Estimates, from a fitted model

Columns: ML-estimated enthalpy of formation from the elements [eV per atom]; ML-estimated Debye temperature [K]
Ho3GdH12: -0.63 421
calcium peroxide (CaO2) [I4/mmm]: -2.2 545
LaZn2RbBr2O3: -2.3 214
Er2Sc: -0.10 209
Zn2Dy: -0.44 278
CrSrH2O5: -1.9 340
S3Sb8 [Amm2]: -0.14 206
Sr5Nb6O20: -3.2 435
Cd3S2Cl2: -1.0 196
GeCl3: -1.0 144
Rb4B3ClO10: -2.0 269
Ga2Pr3: -0.57 200
scandium bromide (ScBr3): -2.0 165
bismuth selenochloride (BiSeCl): -0.67 149
GaEu5SO8: -3.1 360
Y2Ce3Si11B8: -0.57 519
Cr2SiH4O10: -1.6 385
promethium(III) sulfide (Pm2S3): -2.4 309
Tc2N3: -0.09 571
Br12Cd2Cs4ErK: -1.9 137
PtSrF6: -2.5 203
Re2Se2O13: -1.1 257
MnMo2O4: -2.0 394
HfIr2: -0.72 290